Estimated by a model fitted to DFT

ML-estimated HSE06 predicts that interstitial Co next to interstitial H in CaF2 (Fm-3m) (remark: shallow levels aren't counted) has an Ec − ε(2+/0) of 4 eV.

surrogate HSE06 predicts that a complex of a carbon substitutional on arsenic and antisite gallium on the arsenic sublattice in zinc blende gallium arsenide (No. 216) has an E_bind (positive = bound) for C_{As}^- + Ga_{As}^+ → (C_{As}–Ga_{As})^0 of 0.48 eV.

ML-estimated HSE06 predicts that a complex of a nitrogen monovacancy and a nitrogen monovacancy in beta-silicon nitride (remark: shallow levels aren't counted) has an ε(2+/0) − Ev of 1.93 eV.

estimated HSE06 gives a complex of a calcium substitutional on gallium and chromium in an interstitial position in wurtzite gallium nitride (No. 186) an E_bind (positive = bound) for Ca_{Ga}^- + Cr_{i}^+ → (Ca_{Ga}–Cr_{i})^0 of 0.91 eV.